Estimates from a network trained on simulations for real and hypothetical materials (not simulated directly):

At the ML-DFT-r2SCAN level, V2Ba21B6 in Fm-3m shows a gravimetric heat capacity at constant volume (298 K) of 0.230 J g⁻¹ K⁻¹.
According to ML-r2SCAN+rVV10, TaOI3 in C2/m has a gravimetric heat capacity at constant volume (298 K) of 0.196 J g⁻¹ K⁻¹.
At the ML-DFT-r2SCAN level, Ba2Ag(BO3)2 in C2/m shows a gravimetric heat capacity at constant volume (298 K) of 0.390 J g⁻¹ K⁻¹.
According to ML-r2SCAN+rVV10, CH4N3K in Pnma has a gravimetric heat capacity at constant volume (298 K) of 1.06 J g⁻¹ K⁻¹.
According to ML-r2SCAN+rVV10, Sc3In28Te40Se7 in I4/m has a gravimetric heat capacity at constant volume (298 K) of 0.210 J g⁻¹ K⁻¹.
At the ML-DFT-r2SCAN level, Lu2O2(SO4) in C2/c shows a gravimetric heat capacity at constant volume (298 K) of 0.329 J g⁻¹ K⁻¹.
According to ML-DFT-r2SCAN, KO2 in I4/mmm has a gravimetric heat capacity at constant volume (298 K) of 0.919 J g⁻¹ K⁻¹.
According to ML-r2SCAN+U, Nb2Co3O8 in C2/m has a gravimetric heat capacity at constant volume (298 K) of 0.506 J g⁻¹ K⁻¹.
According to ML-r2SCAN+rVV10, Ag2CdSnTe3S in Cm has a gravimetric heat capacity at constant volume (298 K) of 0.223 J g⁻¹ K⁻¹.
At the ML-DFT-r2SCAN level, BaMgHfSe4 in Pnma shows a gravimetric heat capacity at constant volume (298 K) of 0.254 J g⁻¹ K⁻¹.
According to ML-r2SCAN+rVV10, GdOI in P4/nmm has a gravimetric heat capacity at constant volume (298 K) of 0.218 J g⁻¹ K⁻¹.
According to ML-DFT-r2SCAN, HfH2 in Fm-3m has a gravimetric heat capacity at constant volume (298 K) of 0.206 J g⁻¹ K⁻¹.
According to ML-r2SCAN+rVV10, Mg2Ga2TeS4 in Pm has a gravimetric heat capacity at constant volume (298 K) of 0.453 J g⁻¹ K⁻¹.
According to ML-r2SCAN+U, TiVO3 in Pnma has a gravimetric heat capacity at constant volume (298 K) of 0.651 J g⁻¹ K⁻¹.
At the ML-DFT-r2SCAN level, DyBi2O4Cl in P4/mmm shows a gravimetric heat capacity at constant volume (298 K) of 0.249 J g⁻¹ K⁻¹.
At the ML-r2SCAN+U level, La2CoTbO6 in P21/c shows a gravimetric heat capacity at constant volume (298 K) of 0.342 J g⁻¹ K⁻¹.